Estimated by a model fitted to DFT

1. monoclinic ZrO2 (P21/c), N on O's site next to Sn on Zr's site: ML-predicted HSE06 (remark: shallow levels aren't counted) (3+/4+) transition level above the valence band 1.24 eV
2. zinc-blende SiC, (Te_Si + Sn_C) complex: estimated HSE06 (remark: shallow levels aren't counted) (+/2+) double donor level above the valence band 2.11 eV
3. polar orthorhombic HfO₂ (Pca2₁), (Hᵢ + B_Hf) complex: ML-HSE06 (remark: shallow levels aren't counted) (0/+) donor level above the valence band 0.81 eV